Estimated by a model fitted to DFT

Q: What does surrogate HSE06 give for Ag on Sr's site next to Ga on O's site in tetragonal SrTiO3 (space group I4/mcm)?
A: The energy lowering upon pairing, Ag_Sr(-1) + Ga_O(+5) → Ag_Sr–Ga_O(+4) is 1.18 eV.

Q: What does ML-HSE06 give for the O_Ge-K_i complex in germanium?
A: The energy gain upon O_Ge(-2) + K_i(+1) → O_Ge–K_i(-1) is 1.48 eV.

Q: What does surrogate HSE06 give for an O atom at an interstitial site beside Se replacing an O atom in alpha-quartz SiO2 (space group P3221)?
A: The binding energy (positive if they attract) (Fermi level at the valence band's top) is 2.66 eV.

Q: What does ML-HSE06 give for a complex of Ga on the Be site and Li on the Be site in bromellite (BeO)?
A: The pair binding energy for a Fermi level at mid-gap is 0.62 eV.

Task: estimate the ML-HSE06 result for the Sc_Mg-N_i pair in rock-salt MgO.
Answer: binding energy (positive if they attract) (between neutral defects) 4.06 eV

Q: What does ML-estimated HSE06 give for an extra, interstitial Cl atom beside Be in place of one In atom in zinc-blende InP?
A: The binding energy of the 0 complex is 0.97 eV.

Task: estimate the ML-estimated HSE06 result for the nearest-neighbour configuration of Ga on the Al sublattice and a single Cl atom replacing O in θ-Al2O3.
Answer: binding energy with pair and constituents neutral 0.51 eV

Task: estimate the surrogate HSE06 result for chlorine replacing a nitrogen atom next to oxygen on the nitrogen site in wurtzite GaN.
Answer: binding energy (positive if they attract) (Cl_N(+2) + O_N(+1) → Cl_N–O_N(+3)) -0.82 eV

Q: What does ML-predicted HSE06 give for tungsten in place of one zirconium atom beside nitrogen substituting for oxygen in Hf0.5Zr0.5O2 in hafnia's polar orthorhombic form, with Hf and Zr in alternate (001) planes?
A: The binding energy of the complex formed via N_O(-1) + W_Zr(+1) → N_O–W_Zr(0) is 0.82 eV.

Task: estimate the estimated HSE06 result for the V_Si defect with substitutional Mg on the Si site as its nearest neighbour in Si2N2O (space group Cmc21).
Answer: binding energy of the -2 complex 1.08 eV

Task: estimate the estimated HSE06 result for a complex of calcium replacing a hafnium atom and cadmium replacing a hafnium atom in monoclinic HfO2.
Answer: binding energy (attraction positive) for Ca_Hf(0) + Cd_Hf(0) → Ca_Hf–Cd_Hf(0) 0.89 eV

Q: What does ML-HSE06 give for a Fe_i interstitial beside a cobalt interstitial in wurtzite ZnO?
A: The binding energy (positive if they attract) (Co_i(+2) + Fe_i(+2) → Co_i–Fe_i(+4)) is -1.4 eV.